Output of a DFT surrogate (not calculations):

NaAgTiTe3 (space group Pnma) by ML-r2SCAN with spin–orbit coupling => hole-band spin splitting 0.00 meV
C14H10N2O4PS4 (space group No. 2) by ML-r2SCAN with spin–orbit coupling => hole-band spin splitting 0.00 meV
MgTa2V2O11 (space group No. 166) by ML-r2SCAN with spin–orbit coupling => hole-band spin splitting 0.00 meV
AgPbScF6 (space group No. 163) by ML-r2SCAN with spin–orbit coupling => hole-band spin splitting 0.00 meV
Y9InSi3Te21 (space group No. 146) by ML-r2SCAN with spin–orbit coupling => hole-band spin splitting 15.49 meV
SrBr2 (space group No. 62) by ML-r2SCAN with spin–orbit coupling => hole-band spin splitting 0.00 meV
NaTlF4 (space group No. 140) by ML-r2SCAN with spin–orbit coupling => hole-band spin splitting 0.00 meV
Cs2USnO5 (space group P21) by ML-r2SCAN with spin–orbit coupling => hole-band spin splitting 14.40 meV
RhSnPO6 (space group No. 163) by ML-r2SCAN with spin–orbit coupling => hole-band spin splitting 0.00 meV
ScBiSe3 (space group No. 11) by ML-r2SCAN with spin–orbit coupling => hole-band spin splitting 0.00 meV
Cs(NH3)2NH2 (space group No. 20) by ML-r2SCAN with spin–orbit coupling => hole-band spin splitting 0.05 meV
NaTeP (space group No. 186) by ML-r2SCAN with spin–orbit coupling => hole-band spin splitting 6.85 meV
SrAgTeCl (space group R-3m) by ML-r2SCAN with spin–orbit coupling => hole-band spin splitting 0.00 meV
LiHCO3 (space group No. 2) by ML-r2SCAN with spin–orbit coupling => hole-band spin splitting 0.00 meV
Ba4GeAs4 (space group P42/nmc) by ML-r2SCAN with spin–orbit coupling => hole-band spin splitting 0.00 meV
K4TeO5 (space group P-1) by ML-r2SCAN with spin–orbit coupling => hole-band spin splitting 0.00 meV
B12H9BrN2 (space group No. 2) by ML-r2SCAN with spin–orbit coupling => hole-band spin splitting 0.00 meV
K4BaSr3Li3AgS8 (space group No. 1) by ML-r2SCAN with spin–orbit coupling => hole-band spin splitting 0.09 meV
Sr6GeO8 (space group No. 8) by ML-r2SCAN with spin–orbit coupling => hole-band spin splitting 0.02 meV
Ca2HgO2Br2 (space group No. 12) by ML-r2SCAN with spin–orbit coupling => hole-band spin splitting 0.00 meV
RbKMoS4 (space group P21/m) by ML-r2SCAN with spin–orbit coupling => hole-band spin splitting 0.00 meV
Ca4MnS5 (space group No. 164) by ML-r2SCAN with spin–orbit coupling => hole-band spin splitting 0.00 meV
ordered SrSe0.75S0.25 (space group No. 166) by ML-r2SCAN with spin–orbit coupling => hole-band spin splitting 0.00 meV
C8H9IO2 (space group No. 36) by ML-r2SCAN with spin–orbit coupling => hole-band spin splitting 6.81 meV
TlCuZrSe3 (space group No. 11) by ML-r2SCAN with spin–orbit coupling => hole-band spin splitting 0.00 meV
C14H10N2O4PtCr4 (space group No. 2) by ML-r2SCAN with spin–orbit coupling => hole-band spin splitting 0.00 meV
K2ThH6 (space group P-62m) by ML-r2SCAN with spin–orbit coupling => hole-band spin splitting 0.02 meV
In3VSe4 (space group P-43m) by ML-r2SCAN with spin–orbit coupling => hole-band spin splitting 1.05 meV
CsAgBeF4 (space group No. 11) by ML-r2SCAN with spin–orbit coupling => hole-band spin splitting 0.00 meV
Mg6ZrO8 (space group No. 225) by ML-r2SCAN with spin–orbit coupling => hole-band spin splitting 0.00 meV
SrYScTe4 (space group No. 62) by ML-r2SCAN with spin–orbit coupling => hole-band spin splitting 0.00 meV
Li3TlBi2Se2F8 (space group P-1) by ML-r2SCAN with spin–orbit coupling => hole-band spin splitting 0.00 meV